GeLaPt (P63mc), paired Pt-on-Ge and Ge-on-Pt antisites, charge: 0 | ML-r2SCAN meta-GGA | formation energy of a close antisite pair 0.8 eV
BaSe9Ta2Te (P21), bromine atom occupying a selenium lattice site | ML-r²SCAN with HSE06 band edges (remark: further charges may be stable) | (0/+1) thermodynamic transition level above the valence band edge 0.9 eV